Estimates, from a fitted model

For each compound: ML-estimated Debye θ [K]; ML-estimated volume per atom [Å³ per atom]; ML-estimated bulk modulus B [GPa]; ML-estimated thermal conductivity [W/(m K)]
Co15Ir2S15 395 14.40 119 6.5
Ba3Ho2Cd6Sb8 190 30.8 40.1 0.9
ScB6 813 9.16 174 51
BaCa2P2 294 30.5 39.3 3.3
RbHf2S6 206 25.7 30.6 1.7
Sr4Mn3S7(BS3) 266 22.4 47.5 1.2
Ce3ReO8 367 13.73 139 2.5
Ni2Ge 339 11.61 178 22